Estimated by a model fitted to DFT

formula; symmetry; case; method; remark; result
polar orthorhombic hafnium dioxide; Pca21; sodium–arsenic complex (Na_{Hf}–As_{O}); estimated HSE06; shallow levels aren't counted; (-3/-4) transition level above the valence band 3.38 eV
ZrN; Fm-3m; B migration by the interstitial mechanism, rock-salt; surrogate r²SCAN; -; migration barrier 1.97 eV
HfSiO4; I41/amd; Mg on Hf's site next to interstitial F; surrogate HSE06; -; E_bind (energy released on pairing) for Mg_{Hf}× + F_{i}× ⇌ (Mg_{Hf}-F_{i})× 1.59 eV
cubic indium sesquioxide; -; fluorine–sulfur complex (F_{i}–S_{O}); ML-HSE06; -; E_bind (energy released on pairing) for Fermi level in the middle of the gap 1.32 eV